Rough figures, taken from calculations and perturbed at random.

What does approximate PBE0 give for the association energy for C_O^+ + V_O^2+ ⇌ (C_O-V_O)^3+ (positive if bound) of the V_O–C_O pair in ZrHfO4 (Pc, an ordered alloy)? 0.5 eV.
Checked the approximate r²SCAN migration barrier along [1 0 0] for the tungsten–vacancy pair moving on the titanium sublattice in anatase TiO2 (I41/amd, q = -2) and got 2.58 eV.
The approximate HSE value of the association energy for N_O^+ + N_O^2+ ⇌ (N_O-N_O)^3+ (positive if bound) for N on O's site next to N on O's site in cubic Sc2O3 (Ia-3) is about 3.55 eV.
At the approximate r2SCAN+rVV10 with HSE06 band edges level, the VBO (GeO2 relative to MoSe2) for tetragonal GeO2(100)/hexagonal MoSe2(0001) is -4.19 eV.
Property: VBO (GaAs0.25P0.75 relative to In0.25Al0.75P); system: GaAs0.25P0.75/In0.25Al0.75P on AlAs0.4375P0.5625(001); approximate HSE06 with spin–orbit coupling value: about 0.7 eV.
Note that the approximate r2SCAN+rVV10 work per unit area to separate the interface into two free surfaces for a film of C15 YRh2(111) on hexagonal Re(10-10) is about 4.31 J m-2.
Within approximate r2SCAN+rVV10, the work per unit area to separate the interface into two free surfaces for F-43m AlAs(110) on P4/nmm PrOBr(001) comes to about 0.63 J m-2.
For In for Si in plane 3 (site 4, with 4 Si as neighbours) at a contact of amorphous Ni0.50Si0.50 on Si, sample 3, the approximate r2SCAN (VASP, relaxed, spin orbit: False) bulk-to-site segregation energy is -0.52 eV.
Applied to SiO2(100) (I-42d)/spinel MgSc2S4(100), approximate r2SCAN+rVV10 with HSE06 band edges gives the CBO (SiO2 relative to MgSc2S4) as 1.66 eV.
